# Estimates from a network trained on simulations for real and hypothetical materials

| formula | space group | system | method | remark | result |
|---|---|---|---|---|---|
| K14TlY10Bi5Te30 | P1 | - | ML-r²SCAN | - | shear modulus 15.2 GPa |
| interface between Al(001) and ReB2(10−10) | - | - | ML-r2SCAN+rVV10 | this method failed a lab check | work of separation 3.92 J/m² |
| AgTc/amorphous SiO2 interface | - | - | ML-r²SCAN | a learned potential made the glass | unrelaxed work of separation 0.25 J/m² |
| CaGa4GeSb2Rh2Se5 | P-1 | substitutional F on the Se site | ML-r2SCAN with HSE06 band edges | further charges may be stable | transition level above valence band (+1/0) 0.80 eV |
| NdZn(110)/TaTe4(100) stack | - | - | ML-r2SCAN+rVV10 | this method failed a lab check | work of separation 1.65 J/m² |
| Sr2MgBi2 | I4/mmm | - | ML-r²SCAN | - | estimated band gap 0.26 eV |
| Na3TaO4 | C2/c | Na migration by the interstitial mechanism, charge: 1, path: the easiest | ML-r2SCAN on a learned potential's paths | - | migration barrier 0.26 eV |
| CdInAsS | R3m | As vacancy | ML-HSE06 | further charges may be stable | transition level above valence band (+1/0) 0.81 eV |
| bismuth ruthenate | Fd-3m | single Bi ↔ Ru site swap, charge: 0 | ML-r²SCAN | - | energy to exchange two nearby atoms 2.39 eV |
| La2Mg8Sn5Bi5 | P-1 | - | ML-r²SCAN | - | plasma frequency 2.60 eV |
| Ba2Al2Sb3 | P6_3/mmc | - | ML-r2SCAN+rVV10 | - | formation energy -0.75 eV/atom |
| AsMoO5 | Cm | single Mo ↔ As site swap, charge: 0 | ML-r2SCAN+U | - | energy to exchange two nearby atoms 0.11 eV |
| BaCu4As2 | Cmmm | (110) face | ML-r²SCAN | - | surface energy 0.76 J/m2 |
| film of Ru2Si on Ge(001) | - | - | ML-r²SCAN | - | interface energy 0.80 J/m² |
| Y2Au2Al | C2/c | - | ML-r²SCAN | without LO-TO splitting | highest zone-center phonon frequency 254 cm-1 |
| film of Rh on AlGaSb2(110) | - | - | ML-r²SCAN | - | interface energy -0.95 J/m² |
| Na9V21O40 | I-4 | - | ML-r2SCAN+U | - | estimated band gap 0.38 eV |
| Ca2ZnSe2F2 | P-4m2 | - | ML-r²SCAN | - | hole mass 1.02 m_e |
| BPSe2S2 | C2 | - | ML-r2SCAN+rVV10 | - | hole mass 0.84 m_e |
| a-YTaH (atomic ratio Y:Ta:H = 69:27:4, density 1.979 g/cm³) | - | - | ML-r2SCAN+rVV10 | a learned potential made the glass | formation energy 0.26 eV/atom |
| Ti2Ta3 | R-3m | neutral Ta vacancy, under tantalum-rich conditions | ML-r²SCAN | - | formation energy 2.67 eV |
| Ba6CoP | C2/m | - | ML-r2SCAN+rVV10 | - | formation energy -0.26 eV/atom |
| MnC2O4·2H2O | C2/c | - | ML-r²SCAN | - | shear modulus 14.2 GPa |
| β-Ga0.75Al1.25O3/β-Al0.25In0.25Ga1.5O3 on β-Al0.75Ga1.25O3(010) | - | - | an ML model of a dielectric-dependent hybrid+SOC | this method failed a lab check | electron barrier from the first layer into the second -1.41 eV |
| La2Mn3Ir | R-3m | (10-11) surface | ML-r²SCAN | - | work function 2.53 eV |
| KNb3O6(SeO3)2 | R32 | - | ML-r2SCANh | without LO-TO splitting | highest zone-center phonon frequency 962 cm-1 |
| BaMo2O6 | P-31m | - | ML-HSE06 with spin-orbit coupling where it matters, over all directions | - | mean electron effective mass 3.7 m_e |
| film of TiCu on ZnO(000-1) | - | - | ML-r2SCAN with HSE06 band edges | this method failed a lab check | electron barrier -0.02 eV |
| Lu4Ge3O12 | P-1 | (20-1) surface | ML-r²SCAN | - | surface energy 1.08 J/m2 |
| ZrAlZn2InCoNi | Fm-3m | - | ML-r2SCAN+rVV10 | - | formation energy -0.29 eV/atom |
| Ga2Ru | I4/mmm | (103) face | ML-r²SCAN | - | surface energy 1.45 J/m2 |
| GaSb0.75As0.25/Al0.8125Ga0.1875As0.125Sb0.875 on InP(110) | - | - | ML-HSE06+SOC | this method failed a lab check | electron barrier from the first layer into the second 0.07 eV |